Estimated by a model fitted to DFT

Compound & Space group & System & Method & Remark & Result \\
\hline
cubic GaP & - & oxygen substituting for phosphorus beside chlorine on the phosphorus site & ML-HSE06 & shallow levels aren't counted & thermodynamic charge transition level (0/-1) from the valence band 1.98 eV \\
Al2O3 & R-3c & Co_i^0, corundum & ML-predicted r2SCAN & - & long-range migration barrier 1.76 eV \\
3C-SiC & - & Ge on Si's site next to interstitial H & estimated HSE06 & shallow levels aren't counted & transition level above valence band (+1/-1) 1.85 eV \\
diamond cubic Si & Fd-3m & complex of As on the Si site and a Cu interstitial & ML-predicted HSE06 & - & binding energy evaluated at the conduction band's bottom 0.43 eV \\
β-Ga2O3 & C2/m & Fe on the Ga site beside Fe at a Ga site & ML-HSE06 & shallow levels aren't counted & transition level above valence band (+1/0) 0.67 eV \\
Ru & - & Lu on the Ru site paired with a Ru vacancy, hcp & ML-estimated r2SCAN & - & migration barrier 2.61 eV \\
rutile SnO2 & P42/mnm & single Zr atom replacing Sn and a vacant O site on neighbouring sites & estimated HSE06 & - & binding energy evaluated at mid-gap 0.11 eV \\
SiGe, ordered as zinc blende (the real alloy is random) & - & Be_Si-Mn_i complex & ML-estimated HSE06 & shallow levels aren't counted & transition level above valence band (0/-1) 0.87 eV \\